Machine-learning estimates, not calculations

With ML-predicted HSE06, we obtain for Ca on Zr's site next to In on Zr's site in monoclinic ZrO2 a charge-conserving binding energy for Ca_Zr(-2) + In_Zr(-1) → Ca_Zr–In_Zr(-3) of -0.27 eV.

With ML-predicted HSE06, we obtain for the 1NN complex of Cd occupying one Ga site with the Nb_Ga substitutional defect in wurtzite GaN a binding energy (positive if they attract) (Fermi level at the conduction band's bottom) of 0.19 eV.

Calculations on a complex of substitutional germanium on the silicon sublattice and platinum on the silicon site in 4H-SiC [P63mc] with ML-HSE06 yield a binding energy (positive if they attract) (between neutral defects) of -0.02 eV.

Calculations on the 1NN complex of the In-on-B substitution with a single Cu interstitial in cubic BN with ML-HSE06 yield a binding energy (positive if they attract) (In_B(0) + Cu_i(+1) → In_B–Cu_i(+1)) of 0.28 eV.

With surrogate HSE06, we obtain for substitutional Ge on the C site as a nearest neighbour of substitutional Ru on the C site in diamond a binding energy at E_F = mid-gap of -0.52 eV.

With ML-predicted HSE06, we obtain for a missing gallium atom beside chlorine in place of one phosphorus atom in zinc-blende GaP [F-43m] an energy lowering upon pairing, Cl_P(+2) + v_Ga(-3) → Cl_P–v_Ga(-1) of 3.28 eV.

Calculations on the Sn_Mg-Ti_Mg complex in B1 MgO with ML-predicted HSE06 yield an association energy for Sn_Mg(-1) + Ti_Mg(0) → Sn_Mg–Ti_Mg(-1) of 0.45 eV.

With estimated HSE06, we obtain for the nearest-neighbour pair of an extra Fe atom between lattice sites and substitutional S on the Si site in diamond cubic Si [Fd-3m] an association energy for S_Si(+1) + Fe_i(+1) → S_Si–Fe_i(+2) of 0.31 eV.

Calculations on the Cu_i defect in the first coordination shell of substitutional Al on the Hf site in monoclinic HfO2 with surrogate HSE06 yield a binding energy (positive if they attract) (Al_Hf(-1) + Cu_i(+1) → Al_Hf–Cu_i(0)) of 1.07 eV.

Calculations on H at an interstitial site next to the Se-on-O substitution in Hf0.5Zr0.5O2 in hafnia's polar orthorhombic form, with Hf and Zr in alternate (001) planes with estimated HSE06 yield a binding energy of the complex formed via Se_O(0) + H_i(+1) → Se_O–H_i(+1) of 0.24 eV.

With ML-HSE06, we obtain for the S vacancy and one Mg atom in place of a host Mo atom on neighbouring sites in bulk 2H-MoS2 a Fermi-level-dependent binding energy at mid-gap of 1.03 eV.

Calculations on Nb substituting for Ga paired with the Sb_Ga substitutional defect at nearest-neighbour distance in β-Ga2O3 [C2/m] with ML-predicted HSE06 yield a binding energy (positive if they attract) (Nb_Ga(0) + Sb_Ga(0) → Nb_Ga–Sb_Ga(0)) of 0.22 eV.